Surrogate-model predictions

According to surrogate r2SCAN, substitutional Hf on the C sublattice diffusing with a C vacancy in the 0 charge state in SiC (space group P63mc) (4H) has a migration energy of 5.04 eV.
At the ML-predicted r2SCAN level, the -1 state of Nb_Al + V_Al complex in Al2O3 (corundum) shows a rate-limiting migration barrier of 2.72 eV.
At the ML-r²SCAN level, vanadium hopping between interstitial positions in β-Ga₂O₃ (space group C2/m) (charge state +5) shows a migration barrier of 1.14 eV.
According to ML-predicted r2SCAN, P on the O site paired with a O vacancy carrying total charge +1 in TiO2 (space group P42/mnm) (rutile) has a diffusion barrier of 1.69 eV.